# Predictions of a model fitted to DFT for possibly hypothetical materials (not calculations)

In0.4375Al0.4375Ga0.125As0.0625Sb0.9375/AlSb heterojunction, coherently strained to (001)-oriented InP by ML-HSE06 + spin-orbit coupling (remark: this method failed a lab check) => electron barrier from the first layer into the second layer 0.0 eV